Sc5Sb4Zr in I4/m / ML-r2SCAN+rVV10 / vibrational free energy F_vib at T = 1000 K: -409 meV per atom
Ba3Sn2O7 in Cmc21 / ML-r2SCAN meta-GGA / vibrational free energy F_vib at T = 1000 K: -298 meV per atom